Machine-learning estimates, not calculations

formula & method & work of separation (WoS) [J m-2] \\
\hline
P6$_{3}$/mmc Tc(10$\bar{1}$1)/Im$\bar{3}$m Nb(100) interface & ML-r2SCAN+rVV10 & 4.89 \\
Pm$\bar{3}$m YPd$_{3}$(111)/Pm$\bar{3}$m ScPd$_{3}$(111) interface & ML-r2SCAN+rVV10 & 3.75 \\